Machine-learning estimates, not calculations

[ML-predicted r2SCAN+rVV10] R-3c Ni3C(10-14) on R-3 CaSnO3(10-14) (remark: this method failed a lab check: work of separation): ideal work of separation = 1.9 J m-2
[ML-predicted r2SCAN+rVV10] β-Mo2N(001) deposited on cubic PbS(111) (remark: this method failed a lab check: work of separation): ideal work of separation = 0.9 J m-2
[ML-predicted r2SCAN+rVV10] orthorhombic CrB(021) deposited on tetragonal Dy2O2Te(101) (remark: this method failed a lab check: work of separation): ideal work of separation = 2.2 J m-2
[ML-predicted r2SCAN+rVV10] tetragonal CrO2(101) deposited on cubic TiC(100): ideal work of separation = 2.5 J m-2
[ML-predicted r2SCAN+rVV10] cubic ScPd3(110) deposited on rhombohedral SrCN2(11-20) (remark: this method failed a lab check: work of separation): ideal work of separation = 1.2 J m-2
[ML-predicted r2SCAN+rVV10] fluorite-type PtIn2(111) deposited on cubic AlAs(110) (remark: this method failed a lab check: work of separation): ideal work of separation = 1 J m-2
[ML-predicted r2SCAN+rVV10] fcc Pd(100) deposited on hexagonal MgTe(10-10) (remark: this method failed a lab check: work of separation): ideal work of separation = 1.7 J m-2
[ML-predicted r2SCAN+rVV10] Fm-3m KH(100) on F-43m InP(100): ideal work of separation = 1 J m-2
[ML-predicted r2SCAN+rVV10] trigonal ZrTe2(0001) deposited on trigonal Hf2N2S(01-11) (remark: this method failed a lab check: work of separation): ideal work of separation = 0.3 J m-2
[ML-predicted r2SCAN+rVV10] tetragonal Ta5Ge3(110) deposited on hexagonal MnSb(10-10): ideal work of separation = 2.6 J m-2
[ML-predicted r2SCAN+rVV10] orthorhombic TaNi3(010) deposited on hexagonal LaGa2(10-12): ideal work of separation = 3.8 J m-2
[ML-predicted r2SCAN+rVV10] cubic Ge(110) deposited on rocksaline MgMoN2(10-12): ideal work of separation = 1.7 J m-2
[ML-predicted r2SCAN+rVV10] tetragonal MoO2(100) deposited on orthorhombic Si2N2O(100) (remark: this method failed a lab check: work of separation): ideal work of separation = 3.6 J m-2
[ML-predicted r2SCAN+rVV10] orthorhombic MoP2(010) deposited on α-Th(110): ideal work of separation = 3 J m-2
[ML-predicted r2SCAN+rVV10] Ag(001)/rock salt-type NaF(001) (remark: this method failed a lab check: a work of adhesion's change between two substrates): ideal work of separation = 0.4 J m-2
[ML-predicted r2SCAN+rVV10] cubic CoSi(111) deposited on hexagonal Tm(0001): ideal work of separation = 4.4 J m-2